Task: estimate the ML-r²SCAN+rVV10 result for monolayer PtS2 on Ni(100).
Answer: rigid work of separation 2.1 J m-2

Task: estimate the ML-r²SCAN+rVV10 result for monolayer SnSe on ZrN(100).
Answer: rigid work of separation 1.3 J m-2

Task: estimate the ML-r²SCAN+rVV10 result for single-layer SnO in contact with Rh(110).
Answer: rigid work of separation 2.8 J m-2

Task: estimate the ML-r²SCAN+rVV10 result for monolayer TiS3 on Bi(0001).
Answer: rigid work of separation 0.4 J m-2

Task: estimate the ML-r²SCAN+rVV10 result for single-layer SnS₂ in contact with Cu(111).
Answer: rigid work of separation 2.0 J m-2

Q: What does ML-r²SCAN+rVV10 give for single-layer BiOBr in contact with Cu(110)?
A: The rigid work of separation is 0.5 J m-2.

Q: What does ML-r²SCAN+rVV10 give for single-layer Bi₂Se₃ in contact with Hf(0001)?
A: The rigid work of separation is 5.2 J m-2.

Task: estimate the ML-r²SCAN+rVV10 result for single-layer GeS in contact with Ni(100).
Answer: rigid work of separation 3.5 J m-2

Task: estimate the ML-r²SCAN+rVV10 result for single-layer BiOBr in contact with Al(111).
Answer: rigid work of separation 0.3 J m-2

Task: estimate the ML-r²SCAN+rVV10 result for single-layer WSi₂N₄ in contact with Rh(110).
Answer: rigid work of separation 0.8 J m-2

Q: What does ML-r²SCAN+rVV10 give for single-layer ZrS₂ in contact with WSi₂(110)?
A: The rigid work of separation is 1.0 J m-2.

Q: What does ML-r²SCAN+rVV10 give for single-layer Sb₂Te₃ in contact with AuIn₂(111)?
A: The rigid work of separation is 0.5 J m-2.

Task: estimate the ML-r²SCAN+rVV10 result for single-layer PtS₂ in contact with Sb(0001).
Answer: rigid work of separation 0.3 J m-2

Task: estimate the ML-r²SCAN+rVV10 result for monolayer WSi2N4 on Sb(0001).
Answer: rigid work of separation 0.2 J m-2

Q: What does ML-r²SCAN+rVV10 give for single-layer PbI₂ in contact with HfSiS?
A: The rigid work of separation is 0.2 J m-2.

Q: What does ML-r²SCAN+rVV10 give for single-layer WSe₂ in contact with Cu(100)?
A: The rigid work of separation is 0.9 J m-2.

Q: What does ML-r²SCAN+rVV10 give for single-layer HfSe₂ in contact with Sn(101)?
A: The rigid work of separation is 0.4 J m-2.

Q: What does ML-r²SCAN+rVV10 give for single-layer MoS₂ in contact with In(101)?
A: The rigid work of separation is 0.5 J m-2.

Q: What does ML-r²SCAN+rVV10 give for single-layer MoSi₂N₄ in contact with TaN(100)?
A: The rigid work of separation is 0.9 J m-2.

Q: What does ML-r²SCAN+rVV10 give for monolayer PdS2 on NbSe2?
A: The rigid work of separation is 0.3 J m-2.

Q: What does ML-r²SCAN+rVV10 give for monolayer WSSe (S side down) on Cu3Au(111)?
A: The rigid work of separation is 0.7 J m-2.

Task: estimate the ML-r²SCAN+rVV10 result for single-layer PtSe₂ in contact with AuIn₂(111).
Answer: rigid work of separation 0.6 J m-2

Task: estimate the ML-r²SCAN+rVV10 result for single-layer MoS₂ in contact with NiSi₂(111).
Answer: rigid work of separation 0.4 J m-2

Q: What does ML-r²SCAN+rVV10 give for single-layer ZrSe₃ in contact with AuAl₂(111)?
A: The rigid work of separation is 1.5 J m-2.